## Nb4C2N (R-3m)
ML-DFT-r2SCAN results
predicted band gap: 0.00 eV

## Mg2Cu2Ni3Ir3F10 (P-3m1)
ML-r²SCAN+rVV10 results
predicted band gap: 0.00 eV

## Sc3TiRu4 (P4/mmm)
ML-DFT-r2SCAN results
predicted band gap: 0.00 eV

## Sr4Pd3Au (Pmm2)
ML-DFT-r2SCAN results
predicted band gap: 0.00 eV

## VRh14Zn (P4/mmm)
ML-DFT-r2SCAN results
predicted band gap: 0.00 eV

## beta-strontium aluminate (P6322)
ML-DFT-r2SCAN results
predicted band gap: 4.50 eV

## LaTa4Zn (Cmmm)
ML-DFT-r2SCAN results
predicted band gap: 0.00 eV

## LiPd2Tl (I4/mmm)
ML-DFT-r2SCAN results
predicted band gap: 0.00 eV